Compound & Symmetry & Method & Result \\
\hline
Cr2Pt2C & P63/mmc, #194 & ML-DFT (r2SCAN) & v_l 5.06 km/s \\
FrGaSi2O6 & I41/a, #88 & ML-DFT (r2SCAN) & hole DOS effective mass 12.9 m_e \\